compound, symmetry, case, functional, remark, (+/0) level relative to the valence band maximum [eV]
ZnP2, P21/c, Se on P's site, ML-DFT-HSE06, further charges may be stable, 0.7
Al1 Sb3 Sr3, Cmce, point defect Si_Al, ML-r2SCAN+rVV10 with HSE06 band edges, further charges may be stable, 0.9
Ca1 O5 Sr4, I4/m, point defect Pm_Ca, ML-r2SCAN with HSE06 band edges, further charges may be stable; 4f levels left out, 4.9
HgGa4As4Se, R3m, La on Hg's site, ML-DFT-HSE06, further charges may be stable, 1.0
Al1 Mn2 O12 Sn4 Ta3, P2₁/c, point defect v_O, ML-DFT-HSE06, further charges may be stable, 0.8
K2ZnO2, I4/mmm, K vacancy, ML-r2SCAN with HSE06 band edges, further charges may be stable, 0.3
Br4 Cs2 Pb1, I4/mmm, point defect v_Br, ML-DD-RSH-CAM, further charges may be stable, 2.7
B4 O7 Zn1, Pmn2₁, point defect Ni_Zn, ML-r2SCAN with HSE06 band edges, further charges may be stable, 1.4
Sr2ZnTiS5, Cmc21, Ni on Zn's site, ML-r2SCAN+rVV10 with HSE06 band edges, further charges may be stable, 0.4
As2 Ga2 Sr1, P2/m, point defect Te_As, ML-DD-RSH-CAM, further charges may be stable, 0.8
Cd3 Hg1 Te4, P4̄3m, point defect In_Cd, ML-DFT-HSE06, further charges may be stable, 1.1
As4 Be1 Hg1 Sn2, I4̄, point defect v_As, ML-DD-RSH-CAM, further charges may be stable, 0.2
Se2 Si1, Ibam, point defect F_Se, ML-r2SCAN+rVV10 with HSE06 band edges, further charges may be stable, 1.1
La3 S6 Sc1, Pnnm, point defect Sᵢ, ML-DFT-HSE06, further charges may be stable, 0.4
Mg1 Se3 Zn2, Imm2, point defect Znᵢ, ML-DFT-HSE06, further charges may be stable, 2.3
In8As7P, F-43m, O on As's site, ML-DFT-HSE06, further charges may be stable, 0.5
Ag2SnSe2S, Cmc21, interstitial H, ML-r2SCAN+rVV10 with HSE06 band edges, further charges may be stable, 0.7
SrSiN2, Cmce, Gd on Sr's site, ML-DFT-HSE06, further charges may be stable; 4f levels left out, 3.5
TbErAg2Se4 (terbium erbium silver selenide), Cmm2, substitutional Ho impurity at the Ag site, ML-DFT-HSE06, further charges may be stable; 4f levels left out, 1.7
YAgSe2 (yttrium silver selenide), P2_1/c, substitutional Sm impurity at the Ag site, ML-DD-RSH-CAM, further charges may be stable; 4f levels left out, 2.0
Ag1 In1 Se3 Zn1, C222₁, point defect F_Se, ML-DFT-HSE06, further charges may be stable, 1.2
B1 Ce1 S3, Pna2₁, point defect F_S, ML-r2SCAN+rVV10 with HSE06 band edges, further charges may be stable, 2.2
Ca1 O5 Te2, P2₁/c, point defect N_O, ML-DFT-HSE06, further charges may be stable, 1.4
Au1 Ca2 Sb1, Fm3̄m, point defect v_Sb, ML-DD-RSH-CAM, further charges may be stable, 0.2
O4 Pb2 Se2 Zr1, C2/c, point defect v_O, ML-r2SCAN with HSE06 band edges, further charges may be stable, 1.0
Al2 Dy4 O9, P2₁/c, point defect Dyᵢ, ML-r2SCAN with HSE06 band edges, further charges may be stable; 4f levels left out, 5.3
Mg2 O7 Ta2, P1̄, point defect v_Ta, ML-DFT-HSE06, further charges may be stable, 1.2
cotunnite-type CaF₂, -, point defect Mg_Ca, ML-r2SCAN with HSE06 band edges, further charges may be stable, 2.3
O3 Si1 Sr1, R3̄m, point defect Siᵢ, ML-r2SCAN with HSE06 band edges, further charges may be stable, 4.7
Mo1 S2, R3m, point defect C_S, ML-DFT-HSE06, further charges may be stable, 0.1
K3Ag3As2, R-3m, Se on As's site, ML-r2SCAN+rVV10 with HSE06 band edges, further charges may be stable, 1.6
B1 Hg2 Li1 S4, Pmn2₁, point defect Hg_Li, ML-DFT-HSE06, further charges may be stable, 2.2